Surrogate-model predictions

| Formula | Symmetry | System | Functional | Remark | Result |
|---|---|---|---|---|---|
| polar orthorhombic HfO$_2$ | Pca2$_1$ | Pd$_{\mathrm{i}}$ diffusion, q = +2 | estimated r²SCAN | - | migration barrier 2.13 eV |
| c-In$_2$O$_3$ | - | Fe substitutional on In paired with K in an interstitial position | surrogate HSE06 | - | binding energy (positive if they attract) (Fermi level at the host's own trapped hole's level) -0.21 eV |
| beta-Ga2O3 | C2/m | Cd on Ga's site next to Re on Ga's site | estimated HSE06 | shallow levels aren't counted | transition level above valence band (0/-1) 3.99 eV |
| rutile SnO2 | P42/mnm | Se on O's site next to interstitial Co | surrogate HSE06 | - | binding energy (positive if they attract) (between neutral defects) 0.16 eV |
| β-Si$_3$N$_4$ | P6$_3$/m | Ta$_{\mathrm{i}}$ diffusion, q = +1 | ML-estimated r²SCAN | - | migration barrier 0.95 eV |
| monoclinic ZrO2 | P21/c | Se on O's site next to interstitial H | ML-HSE06 | - | binding energy (positive if they attract) (Se_O(+2) + H_i(+1) → Se_O–H_i(+3)) -0.04 eV |
| zinc-blende InP | - | Ta substitutional on In paired with Cl in an interstitial position | ML-HSE06 | shallow levels aren't counted | transition level above valence band (+3/+1) 0.24 eV |
| diamond cubic Si | - | substitutional Ag paired with N in an interstitial position | ML-estimated HSE06 | - | binding energy (positive if they attract) (Ag_Si(0) + N_i(0) → Ag_Si–N_i(0)) 1.45 eV |